Machine-learning estimates, not calculations

Formula	Symmetry	System	Functional	Remark	Result
Si2N2O	Cmc21	C migration by the vacancy mechanism, orthorhombic, on N's site, paired with a vacancy of N, charge 0	surrogate DFT (r2SCAN)	-	migration barrier 4.58 eV
θ-Al2O3	#12	defect pair of a vacancy on the O sublattice and a Fe interstitial	ML-predicted hybrid DFT (HSE06)	-	E_bind (isolated defects minus complex) for (V_O-Fe_i) (q = +2) formed from V_O (q = +1) + Fe_i (q = +1) 0.71 eV
C	Fd-3m	N on C's site next to interstitial Na	estimated hybrid DFT (HSE06)	shallow levels aren't counted	trap level Et − Ev (2+/+) 1.48 eV
HfZrO4	#7	defect pair of a substitutional W impurity at the Hf site and a Li interstitial, atomically ordered alloy	estimated hybrid DFT (HSE06)	shallow levels aren't counted	trap level Et − Ev (+/0) 4.5 eV
wurtzite BeO	-	defect pair of a substitutional La impurity at the Be site and a vacancy on the O sublattice	surrogate hybrid DFT (HSE06)	shallow levels aren't counted	trap depth Ec − Et (2+/+) 6.12 eV
wurtzite AlN	#186	Sb hopping between interstitial positions, net charge 0	ML-DFT (r2SCAN)	-	migration barrier 1.34 eV
zinc-blende InP	F-43m	Ga on P's site next to Sc on In's site	ML-predicted hybrid DFT (HSE06)	-	E_bind (isolated defects minus complex) for (Ga_P-Sc_In) (q = +2) formed from Ga_P (q = +2) + Sc_In (q = 0) 0.3 eV
wurtzite ZnO	P63mc	Al on Zn's site next to N on O's site	estimated hybrid DFT (HSE06)	shallow levels aren't counted	trap depth Ec − Et (+/0) 1.96 eV
tetragonal SrTiO3	-	defect pair of a substitutional Al impurity at the Sr site and a substitutional F impurity at the O site	ML-hybrid DFT (HSE06)	-	E_bind (isolated defects minus complex) for n-type limit, EF = Ec -0.05 eV
diamond-cubic Ge	Fd-3m	Zn on Ge's site next to Zn on Ge's site	surrogate hybrid DFT (HSE06)	-	E_bind (isolated defects minus complex) for n-type limit, EF = Ec -1.45 eV
wurtzite GaN	P63mc	Sr on Ga's site next to interstitial Li	ML-estimated hybrid DFT (HSE06)	-	E_bind (isolated defects minus complex) for (Sr_Ga-Li_i) (q = 0) formed from Sr_Ga (q = -1) + Li_i (q = +1) 0.66 eV
rutile SnO2	#136	defect pair of a substitutional Cl impurity at the O site and a substitutional Li impurity at the Sn site	estimated hybrid DFT (HSE06)	-	E_bind (isolated defects minus complex) for (Cl_O-Li_Sn) (q = -1) formed from Cl_O (q = +1) + Li_Sn (q = -2) 2.47 eV
BN	F-43m	Fe on B's site next to interstitial C	surrogate hybrid DFT (HSE06)	-	E_bind (isolated defects minus complex) for (Fe_B-C_i) (q = -2) formed from Fe_B (q = -1) + C_i (q = -1) 1.52 eV
InGaZnO4	#10	defect pair of a substitutional Zr impurity at the Zn site and a N interstitial, atomically ordered alloy	ML-estimated hybrid DFT (HSE06)	-	E_bind (isolated defects minus complex) for (Zr_Zn-N_i) (q = +2) formed from Zr_Zn (q = +2) + N_i (q = 0) 0.3 eV
sphalerite (ZnS)	-	defect pair of a substitutional B impurity at the Zn site and a substitutional Cl impurity at the S site	ML-hybrid DFT (HSE06)	-	E_bind (isolated defects minus complex) for (B_Zn-Cl_S) (q = +2) formed from B_Zn (q = +1) + Cl_S (q = +1) -0.36 eV
4H-SiC	-	defect pair of a substitutional Ge impurity at the C site and a substitutional S impurity at the C site	ML-estimated hybrid DFT (HSE06)	-	E_bind (isolated defects minus complex) for (Ge_C-S_C) (q = +1) formed from Ge_C (q = 0) + S_C (q = +1) -0.08 eV
cubic GaP	-	defect pair of a vacancy on the P sublattice and a Cr interstitial	ML-hybrid DFT (HSE06)	shallow levels aren't counted	trap level Et − Ev (-/2-) 2.02 eV
ordered zinc-blende SiGe	#216	vanadium hopping between interstitial positions, net charge 0	ML-predicted DFT (r2SCAN)	-	migration barrier 1.45 eV
alpha-quartz SiO2	#154	defect pair of a substitutional Se impurity at the O site and a Li interstitial	surrogate hybrid DFT (HSE06)	shallow levels aren't counted	trap level Et − Ev (+/-) 6.2 eV
beta-Si3N4	P63/m	I on N's site next to interstitial K	ML-predicted hybrid DFT (HSE06)	shallow levels aren't counted	trap level Et − Ev (3+/+) 2.7 eV
monoclinic ZrO2	-	defect pair of a substitutional Hf impurity at the Zr site and a substitutional S impurity at the O site	ML-estimated hybrid DFT (HSE06)	-	E_bind (isolated defects minus complex) for (Hf_Zr-S_O) (q = +4) formed from Hf_Zr (q = 0) + S_O (q = +4) -0.01 eV
diamond cubic Si	#227	defect pair of a substitutional Zn dopant and a Mn interstitial	ML-hybrid DFT (HSE06)	-	E_bind (isolated defects minus complex) for (Zn_Si-Mn_i) (q = -1) formed from Zn_Si (q = -2) + Mn_i (q = +1) 1.5 eV
β-Ga2O3	-	defect pair of a substitutional Ag impurity at the Ga site and a substitutional Al impurity at the Ga site	ML-predicted hybrid DFT (HSE06)	-	E_bind (isolated defects minus complex) for (Ag_Ga-Al_Ga) (q = -2) formed from Ag_Ga (q = -2) + Al_Ga (q = 0) 0.06 eV
HfO2	Pca21	Si migration by the interstitial mechanism, polar orthorhombic, charge +2	ML-hybrid DFT (HSE06)	-	migration barrier 1.85 eV